# Machine-learning estimates for possibly hypothetical materials

Task: estimate the ML-DD-RSH-CAM result for the Se vacancy in RbNaCoMnSe3 (Cm) (remark: further charges may be stable).
Answer: (-/0) level relative to the valence band maximum 2.67 eV

Q: What does ML-r²SCAN+rVV10 with HSE06 band edges give for a B dopant on a Sn site in SrSn3S4 (Pm) (remark: further charges may be stable)?
A: The (-/0) level relative to the valence band maximum is 0.51 eV.